Estimates for ideal, clean interfaces

PtSn(10-10) with a PdGa(110) overlayer was studied in ML-estimated r²SCAN+rVV10, where its work of separation equals 2.38 J/m².

NiSi2(110) with a PrPt2(110) overlayer was studied in ML-estimated r²SCAN+rVV10, where its work of separation equals 3.12 J/m².